Q: What does ML-r2SCAN+rVV10 with HSE06 band edges give for a N substitutional on O in PdSe₂O₅ [#15] (remark: further charges may be stable)?
A: The (0/1-) charge transition level above the VBM is 1.58 eV.